{"compound": "orthorhombic Sr2Al2O5", "space_group": "Ima2", "system": "Ti on the Al site", "method": "ML-r2SCAN with HSE06 band edges", "remark": "further charges may be stable", "(+1/0) CTL above the VBM [eV]": 3.3}
{"compound": "ZrSe3", "space_group": "P21/m", "system": "Cl on Se's site", "method": "ML-r2SCAN+rVV10 with HSE06 band edges", "remark": "further charges may be stable", "(+1/0) CTL above the VBM [eV]": 1.0}
{"compound": "tetragonal Ca4Sn9Te13", "space_group": "I4/m", "system": "vacant Ca site", "method": "ML-HSE", "remark": "further charges may be stable", "(+1/0) CTL above the VBM [eV]": 0.0}
{"compound": "monoclinic Zn16CrHf7O32", "space_group": "C2/m", "system": "Cl on the O site", "method": "ML-HSE", "remark": "further charges may be stable", "(+1/0) CTL above the VBM [eV]": 2.2}
{"compound": "Ti3O3N2", "space_group": "Cm", "system": "P on Ti's site", "method": "ML-r2SCAN with HSE06 band edges", "remark": "further charges may be stable", "(+1/0) CTL above the VBM [eV]": 2.9}
{"compound": "monoclinic Bi2Ge4S11", "space_group": "C2/c", "system": "Ge-on-Bi antisite", "method": "ML-r2SCAN with HSE06 band edges", "remark": "further charges may be stable", "(+1/0) CTL above the VBM [eV]": 1.1}
{"compound": "triclinic InGa7O12", "space_group": "P-1", "system": "H interstitial defect", "method": "ML-HSE", "remark": "further charges may be stable", "(+1/0) CTL above the VBM [eV]": 3.9}
{"compound": "tetragonal Y2BeAl2O7", "space_group": "P-421m", "system": "native Be interstitial", "method": "ML-r2SCAN with HSE06 band edges", "remark": "further charges may be stable", "(+1/0) CTL above the VBM [eV]": 5.3}
{"compound": "tetragonal Cd2SnSiP4", "space_group": "I-4", "system": "As on the Si site", "method": "ML-HSE", "remark": "further charges may be stable", "(+1/0) CTL above the VBM [eV]": 1.4}
{"compound": "AlSb", "space_group": "P63mc", "system": "Sb on Al's site", "method": "ML-HSE", "remark": "further charges may be stable", "(+1/0) CTL above the VBM [eV]": 0.8}
{"compound": "hexagonal BaO", "space_group": "P63/mmc", "system": "Cl on the O site", "method": "ML-r2SCAN with HSE06 band edges", "remark": "further charges may be stable", "(+1/0) CTL above the VBM [eV]": 3.8}
{"compound": "orthorhombic TlTaS3", "space_group": "Pnma", "system": "Ru on the Ta site", "method": "ML-DD-RSH-CAM", "remark": "further charges may be stable", "(+1/0) CTL above the VBM [eV]": 0.3}
{"compound": "SiS2", "space_group": "P21/c", "system": "Si vacancy", "method": "ML-r2SCAN+rVV10 with HSE06 band edges", "remark": "further charges may be stable", "(+1/0) CTL above the VBM [eV]": 1.0}
{"compound": "rock salt CuO", "system": "Li interstitial defect", "method": "ML-HSE", "remark": "further charges may be stable", "(+1/0) CTL above the VBM [eV]": 2.0}
{"compound": "orthorhombic BaSrSiS4", "space_group": "Pmn21", "system": "native S interstitial", "method": "ML-r2SCAN with HSE06 band edges", "remark": "further charges may be stable", "(+1/0) CTL above the VBM [eV]": 0.7}
{"compound": "triclinic CaMn2VO5", "space_group": "P1", "system": "native O interstitial", "method": "ML-r2SCAN with HSE06 band edges", "remark": "further charges may be stable", "(+1/0) CTL above the VBM [eV]": 0.5}